Ti [Im-3m], dilute As solute by ML-r2SCAN -> E$_{sol}$ relative to the pure solute element -1.92 eV
MgHgSi$_{2}$As$_{4}$ [No. 82] by ML-HSE06 -> predicted band gap 1.54 eV
AlW on amorphous HfSiO4 by ML-r2SCAN (remark: a learned potential made the glass; this method failed a lab check) -> gate electrode EWF 3.99 eV
antiperovskite Ti$_{3}$InN by ML-r²SCAN, quasi-harmonic to first order -> r²SCAN orientation-averaged coefficient of linear thermal expansion at 300 K 6.6 ppm/K
Y$_{8}$B$_{4}$Bi [No. 12] by ML-r2SCAN -> predicted band gap 0.00 eV
SnO(SeO$_{4}$) [No. 2] by ML-r²SCAN+U -> effective hole mass 5.1 mₑ
F-43m GaN(110) on P-3m1 ZrS2(0001) by ML-r²SCAN+rVV10 with HSE06 band edges -> valence band offset (GaN relative to ZrS$_{2}$) 0.36 eV
TlScAs$_{2}$O$_{7}$ [No. 2] by ML-r2SCAN -> effective mass of electrons 1.29 mₑ
Zr$_{3}$In$_{3}$SnGeTe$_{12}$ [No. 164] by ML-r²SCAN+D4 -> shear modulus 12.2 GPa
amorphous Sc46Al28Si26 oxide by ML-r2SCAN (remark: a learned potential made the glass) -> energy of formation -3.31 eV atom⁻¹
amorphous Hf$_{0.55}$Sc$_{0.31}$Si$_{0.07}$Te$_{0.07}$O$_{1.845}$ by ML-r²SCAN with HSE06's shift (remark: a learned potential made the glass; this method failed a lab check) -> predicted Tauc gap 4.83 eV
EuLu2O4 [Pnma], neutral O vacancy, O-rich by ML-r²SCAN+U -> formation energy 7.06 eV
KTaO$_{3}$–K$_{x}$Ag$_{1-x}$NbO$_{3}$ (x = 0.5) heterointerface on SrSnO$_{3}$(001) by an ML model of a dielectric-dependent hybrid + SOC (remark: this method failed a lab check) -> conduction band offset (K$_{0.5}$Ag$_{0.5}$NbO$_{3}$ relative to KTaO$_{3}$) -0.60 eV
In$_{2}$Ge$_{3}$RuO$_{11}$ [No. 166], O vacancy migration, ion charge: -2, path: the easiest by ML-r²SCAN+U on a learned potential's paths -> activation energy for migration 0.99 eV
Li$_{2}$FeV(P$_{2}$O$_{7}$)$_{2}$ [No. 1] by ML-HSE06 -> high-frequency dielectric constant 2.89
Fm-3m NaBr(100) on P2/c InNbO4(110) by ML-r²SCAN+rVV10 with HSE06 band edges -> valence band offset (NaBr relative to InNbO$_{4}$) 0.84 eV
(0001)-oriented Tm$_{5}$As$_{3}$ surface [No. 193] by ML-r2SCAN -> vacuum work function 2.89 eV
AlTa/amorphous HfSiO$_{4}$ interface by ML-r2SCAN (remark: a learned potential made the glass) -> unrelaxed work of adhesion 1.26 J/m2
melilite-type Ba$_{2}$MgGe$_{2}$O$_{7}$ by ML-HSE06 -> high-frequency dielectric constant 2.88
AlRe$_{2}$O$_{6}$ [No. 156] by ML-r2SCAN -> incompressibility 271 GPa
Gd$_{2}$Tl$_{2}$SO$_{3}$ [No. 7] by ML-r²SCAN+rVV10 (remark: without LO-TO splitting) -> highest optical phonon frequency at Γ 521 cm⁻¹
La$_{2}$InTe [No. 166] by ML-r²SCAN+rVV10 -> shear modulus 20.3 GPa
LaGaTeO$_{6}$ [No. 33] by ML-r2SCAN -> ion-clamped dielectric constant (r²SCAN) 3.96
TiTe$_{2}$ contact to ML Sb$_{2}$Te$_{3}$ by ML-r²SCAN+rVV10 with HSE06 band edges (remark: this method failed a lab check) -> electron injection barrier 0.39 eV